According to ML-DFT-r2SCAN, ordered Sr3Ga0.5Al0.5 (I4/mmm) has a G-modulus of 12.3 GPa.
At the ML-r2SCAN+rVV10 level, Rb2Hg3Cd3Po4Te3 (P3) shows a G-modulus of 9.9 GPa.
At the ML-r2SCAN+U level, Cs2CoSnO4 (I-4) shows a G-modulus of 19.5 GPa.
At the ML-DFT-r2SCAN level, MgP2(AsO4)2(OH)2·8H2O (P-1) shows a G-modulus of 17.7 GPa.
At the ML-DFT-r2SCAN level, Pd2 Pr1 Sn4 (Pnma) shows a G-modulus of 33.5 GPa.
At the ML-DFT-r2SCAN level, Al6 Cr3 Mo2 Zr20 (P-62m) shows a G-modulus of 47.5 GPa.
At the ML-DFT-r2SCAN level, Co4 Cr4 Cu1 N1 O2 (Amm2) shows a G-modulus of 84 GPa.
At the ML-r2SCAN+rVV10 level, B2 F3 O3 Sb1 (P1) shows a G-modulus of 23.8 GPa.
According to ML-r2SCAN+D4, YGeN6 (P6/mmm) has a G-modulus of 24.1 GPa.
At the ML-DFT-r2SCAN level, Au2 Pd1 (I41/amd) shows a G-modulus of 33.1 GPa.
According to ML-DFT-r2SCAN, Ni9 P3 Ta4 (Pmm2) has a G-modulus of 98 GPa.
At the ML-r2SCAN+U level, Hf4 Li3 Ni2 O16 W3 (Cmc21) shows a G-modulus of 66 GPa.